These notes report only estimates from a machine-learned model of what the named methods would give, not calculations or measurements. Some random noise has been added.

Property: segregation energy (final minus initial energy as the dopant leaves the semiconductor interior for the best interface site); system: tungsten digermanide on germanium(111) with gold at an interstitial site at the interface (remark: an idealized interface); estimated DFT (r2SCAN) value: -1.4 eV.
The table lists the estimated DFT (r2SCAN) solute segregation energy (energy with the dopant at its preferred interface site less that with it in the semiconductor) for ruthenium at an interstitial site at the interface of silicon(110) with an overlayer of nickel monophosphide (remark: an idealized interface) as -1.58 eV.
Next is an interface between tantalum diboride (AlB2 type) and silicon(100) containing tellurium occupying one Si site (remark: an idealized interface), where estimated DFT (r2SCAN) puts the dopant segregation energy (positive if the dopant prefers the semiconductor interior to every interface site) at -1.1 eV.
Our estimated hybrid DFT (HSE06) estimate of the binding energy of the complex (energy cost of separating the pair) for neutral pair from neutral constituents for the $\mathrm{Ge_{Ga}}$–$\mathrm{Mn_{i}}$ center in CuAu-I ordered In$_{0.5}$Ga$_{0.5}$As (ordered alloy phase) is 0.3 eV.
In the case of an interface holding 14.0 atoms/nm² of nitrogen between iridium(111) and ruthenium dioxide (110) (remark: this method has passed no lab check, and failed one on pairs that react), the relaxed work of separation (impurity left on the energetically preferred surface) from estimated r2SCAN+rVV10 is 0.41 J/m².
The solute segregation energy (energy with the dopant at its preferred interface site less that with it in the semiconductor) that estimated DFT (r2SCAN) assigns to interstitial chromium at the buried interface of PdGa₅ (relaxed from COD 1522867)-covered silicon(100) (remark: an idealized interface) is about -1.21 eV.
For reference, the estimated DFT (r2SCAN) segregation energy (final minus initial energy as the dopant leaves the semiconductor interior for the best interface site) for substitutional arsenic on the Ge site at the plane of contact between antimony and germanium(100) (remark: an idealized interface) is about -1.2 eV.
Estimated hybrid DFT (HSE06) sequential binding energy (energy with which the preformed neutral cluster holds one further neutral interstitial) for the complex formed when the Li_i defect joins a cluster of two N substituted next to a vacancy in α-germanium: 2.69 eV.
What does estimated DFT (r2SCAN) give for the segregation energy (negative when the best interface site is more stable than a site inside the semiconductor) of the Ti_i defect at the hafnium/silicon(110) interface (remark: an idealized interface)? -2.47 eV.
The entry for tungsten disulfide monolayer containing a single hydrogen atom replacing S and a vacancy on the W sublattice as nearest neighbours records the estimated hybrid DFT (HSE06) association energy (energy released on pairing, with all species neutral) as 1.4 eV.
